Formula & Symmetry & System & Method & Remark & Result \\
\hline
Ca₂GaRh & Cmcm, no. 63 & (100) surface plane & ML-r2SCAN & - & DFT-r2SCAN adsorption energy of atomic fluorine -2.90 eV \\
4H-SiC(0001̄) with a TaIr₃ overlayer & - & - & ML-r2SCAN & - & interface energy 1.47 J/m^2 \\
SnSe₂ monolayer contacted by Ru(101̄1) & - & - & ML-r2SCAN+rVV10 with HSE06 band edges & this method failed a lab check & electron injection barrier 0.37 eV \\
Y₃Sb₂Te & Ibam, no. 72 & - & ML-r2SCAN & - & intrinsic resistivity at 300 K 24.0 μΩ·cm \\
Zr₄TaN₅ & I4/mmm, no. 139 & (110) surface plane & ML-r2SCAN & - & surface formation energy 1.53 J/m^2 \\
Fm-3m Cu(111) on R-3m BaSiF6(10-10) & - & - & ML-r2SCAN+rVV10 with HSE06 band edges & this method failed a lab check & electron injection barrier 4.10 eV \\
Ca₃Pd₂ & R3̄, no. 148 & - & ML-PBEsol & - & bulk modulus K 43.9 GPa \\
LiCuInI₃ & Cmcm, no. 63 & - & ML-r2SCANh & - & estimated band-gap energy 2.75 eV \\
Lu₂SiO₅ & C2/c, no. 15 & Zr_Lu & ML-r2SCAN with HSE06 band edges & further charges may be stable & trap level E_t − E_v (+/0) 5.36 eV \\
β-AlₓIn₁₋ₓGaO₃ (x = 0.75)/β-Al₁.₂₅In₀.₅Ga₀.₂₅O₃ heterojunction on a (001) β-Al₁.₅In₀.₂₅Ga₀.₂₅O₃ substrate & - & - & an ML model of a dielectric-dependent hybrid + spin-orbit coupling & this method failed a lab check & band offset VBM(β-Al₀.₇₅In₀.₂₅GaO₃) − VBM(β-Al₁.₂₅In₀.₅Ga₀.₂₅O₃) 0.03 eV \\
ZnSbCl₇ & R3m, no. 160 & - & ML-r2SCAN+rVV10 & - & valence-band hole effective mass 4.4 mₑ \\
Fm-3m NiSi2(110) on I-42d MgGeAs2(110) & - & - & ML-r2SCAN+rVV10 with HSE06 band edges & this method failed a lab check & electron injection barrier 0.61 eV \\